Machine-learning estimates, not calculations

As on O's site next to a vacancy of O in monoclinic HfO2 [P21/c] was studied in ML-predicted HSE06 (remark: shallow levels aren't counted), where its -1/-2 thermodynamic level (from VBM) equals 5.49 eV. Within surrogate HSE06, one Na atom in place of a host Al atom and the V_N defect on neighbouring sites in wurtzite AlN (remark: shallow levels aren't counted) is found to have a thermodynamic +2/+1 level above the valence band of 0.43 eV. Substitutional Ba on the Zr site directly beside the Fe-on-Zr substitution in monoclinic ZrO2 [P21/c] was studied in estimated HSE06 (remark: shallow levels aren't counted), where its thermodynamic -3/-4 level above the valence band equals 3.85 eV. Within ML-estimated HSE06, the C-on-N substitution as a nearest neighbour of a single Ga atom replacing N in beta-Si3N4 (remark: shallow levels aren't counted) is found to have a position of the +3/+2 level above the VBM of 0.54 eV.